This document contains no calculations or measurements, only machine-learned estimates of what each named method would give. Some random noise has been added.

We consider the NiGa/Si(111) interface with an extra W atom between lattice sites (remark: an idealized interface), for which the ML-r2SCAN interfacial dopant segregation energy is -3.77 eV.
Next is the GdSi (FeB type)/SiGe(001) heterointerface hosting one Ru atom in an interstitial position (remark: an idealized interface), where ML-r2SCAN puts the dopant segregation energy (best interface site relative to the semiconductor interior, negative if the interface is preferred) at -4.0 eV.
Property: energy of segregation (dopant at the optimal interface site minus dopant in the semiconductor); system: WB on Si(001) with a substitutional C atom at the interface (remark: an idealized interface); ML-r2SCAN value: -0.74 eV.
With the ML-r2SCAN functional, the bulk-to-interface segregation energy for one Ga atom in place of a host Si atom at the interface of Mo3Ge on SiGe(110) (remark: an idealized interface) works out to about -0.44 eV.
The ML-r2SCAN interface segregation energy (referenced to the dopant inside the semiconductor, negative if the best interface site attracts it) for a substitutional Sn atom placed at the Ni3Sn4-on-Si(111) interface (remark: an idealized interface) is about -0.24 eV.
Turning to one Zn atom in place of a host Si atom at the plane of contact between WGe2 (MoSi2 type) and Si(111) (remark: an idealized interface), the ML-r2SCAN interface segregation energy amounts to -1.9 eV.
Applied to one Bi atom in place of a host Si atom at the interface between Ta2Si and Si(001) (remark: an idealized interface), ML-r2SCAN gives the interface segregation energy as -0.85 eV.
The short answer is that the ML-r2SCAN best-site segregation energy for substitutional Sn on the Ge site placed at the Lu5Si3 (relaxed from COD 7222809)-on-Ge(001) interface (remark: an idealized interface) is -0.6 eV.
Within ML-r2SCAN, the dopant segregation energy (best interface site relative to the semiconductor interior, negative if the interface is preferred) for substitutional B on the Si site at an interface site in the Nb (bcc)/Si(001) stack (remark: an idealized interface) comes to -0.9 eV.
Our ML-r2SCAN estimate of the interface segregation energy (lowest-energy interface site minus semiconductor bulk site) for Ta on Si(001) with C occupying one Si site at the interface (remark: an idealized interface) is -0.8 eV.
